Estimates for ideal, clean interfaces

GdGaO3(110) (Pnma) covered by HfW2(111) (Fd-3m) was studied in estimated r2SCAN+rVV10 (remark: this method failed a lab check: work of separation), where its work of separation equals 3.24 J/m².
Within estimated r2SCAN+rVV10, Dy2O2Te(101) (I4/mmm) covered by Si(111) (Fd-3m) is found to have a work of separation of 1.37 J/m².
Ba(110) on LiTaO3(10−10) (lithium niobate structure) was studied in estimated r2SCAN+rVV10 (remark: this method failed a lab check: a work of adhesion's change between two substrates), where its work of separation equals 1.23 J/m².
Within estimated r2SCAN+rVV10, BiOI(001) (P4/nmm) covered by BaNbO3(100) (Pm-3m) (remark: this method failed a lab check: work of separation) is found to have a work of separation of 1.09 J/m².
Rh(111) on Zr-ended ZrB2(0001) (aluminium diboride structure) was studied in estimated r2SCAN+rVV10 (remark: this method has passed no lab check, and failed one on pairs that react), where its work of separation equals 5.75 J/m².
Within estimated r2SCAN+rVV10, Pmmn Cu3Sn(021) on R-3m Ca2AsI(0001) (remark: this method failed a lab check: work of separation) is found to have a work of separation of 0.28 J/m².
Within estimated r2SCAN+rVV10, Cu3Al(021) (Pmmn) covered by Cr3C2(001) (Pnma) is found to have a work of separation of 3.72 J/m².
Within estimated r2SCAN+rVV10, TiSi2(010) (Cmcm) covered by TaB(010) (Cmcm) is found to have a work of separation of 4.82 J/m².
KAlF4(001) (P4/mbm) covered by Co2Si(001) (Pnma) was studied in estimated r2SCAN+rVV10 (remark: this method failed a lab check: work of separation), where its work of separation equals 0.25 J/m².
CuAl(10-1) (C2/m) covered by WN(0001) (P-6m2) was studied in estimated r2SCAN+rVV10, where its work of separation equals 4.7 J/m².
YSi2(11-20) (P6/mmm) covered by Ni2B(110) (I4/mcm) was studied in estimated r2SCAN+rVV10, where its work of separation equals 4.18 J/m².
Within estimated r2SCAN+rVV10, P6/mmm YbSi2(11-20) on P63/mcm Zr5Ge3(0001) is found to have a work of separation of 2.76 J/m².